Estimates for ideal, clean interfaces

When Cmc21 Rb2S3(010) on Cmce Bi2TeO6(010) is calculated with ML-estimated r²SCAN+rVV10, the work of separation is 0.81 J/m².

We ran ML-estimated r²SCAN+rVV10 on SmRh(111) grown on Ti₃InN(111) and found that its work of separation is 3.43 J/m².